Surrogate-model predictions

## Ag (111)/hexagonal CuAlO2 (11-20) stack
ML-predicted r2SCAN+rVV10 results
remark: this method failed a lab check: work of separation
ideal work of separation (W_sep): 1 J/m²

## Mg2Ge (110)/YScO3 (100) stack
ML-predicted r2SCAN+rVV10 results
ideal work of separation (W_sep): 1.3 J/m²

## Mo (110)/K2PdCl6 (110) stack
ML-predicted r2SCAN+rVV10 results
remark: this method failed a lab check: work of separation
ideal work of separation (W_sep): 2.1 J/m²

## Cu15Si4 (100)/ZrN (100) stack
ML-predicted r2SCAN+rVV10 results
ideal work of separation (W_sep): 2.2 J/m²

## CrSb (10-10)/PaIr3 (100) stack
ML-predicted r2SCAN+rVV10 results
ideal work of separation (W_sep): 3.4 J/m²

## Sr2SnS4 (010)/CuGaTe2 (110) stack
ML-predicted r2SCAN+rVV10 results
ideal work of separation (W_sep): 0.6 J/m²

## SrAg5 (0001)/BaAg2 (011) stack
ML-predicted r2SCAN+rVV10 results
ideal work of separation (W_sep): 1.3 J/m²

## WN (0001)/CrB4 (001) stack
ML-predicted r2SCAN+rVV10 results
ideal work of separation (W_sep): 6.7 J/m²

## Zr5Ge3 (0001)/WSi2 (110) stack
ML-predicted r2SCAN+rVV10 results
ideal work of separation (W_sep): 3.5 J/m²

## RuAl (100)/TiW (100) [bcc (100)] stack
ML-predicted r2SCAN+rVV10 results
ideal work of separation (W_sep): 5.9 J/m²

## W(110) on BN(0001) (layered boron nitride structure)
ML-predicted r2SCAN+rVV10 results
remark: this method failed its lab check
separation work: 0.9 J/m²

## Pnma GeSe(001) on Fm-3m BaF2(111)
ML-predicted r2SCAN+rVV10 results
ideal work of separation (W_sep): 0.2 J/m²

## P4/nmm Bi2OS2(001) on Pnma Sb2Se3(100)
ML-predicted r2SCAN+rVV10 results
ideal work of separation (W_sep): 0.3 J/m²

## YB6 (111)/ZnGa2O4 (111) stack
ML-predicted r2SCAN+rVV10 results
remark: this method failed a lab check: work of separation
ideal work of separation (W_sep): 2.2 J/m²

## Ti (0001)/La2O2S (01-11) stack
ML-predicted r2SCAN+rVV10 results
remark: this method failed a lab check: work of separation
ideal work of separation (W_sep): 1.9 J/m²

## Pm-3m Pd3Sn(100) on P-4m2 InGaSb2(001) [zincblende (100)]
ML-predicted r2SCAN+rVV10 results
remark: this method failed a lab check: work of separation
ideal work of separation (W_sep): 2.5 J/m²